Estimates from a network trained on simulations (not simulated directly):

## amorphous Si72Y28 oxynitride with 62% N
ML-r²SCAN with HSE06's shift results
remark: a learned potential made the glass; this method failed a lab check
predicted optical band gap E_g from the Tauc plot: 4.42 eV